4H-SiC(0001) covered by Ru₂Si
functional: ML-r²SCAN with HSE06 band edges
remark: this method failed a lab check
electron injection barrier: 1.35 eV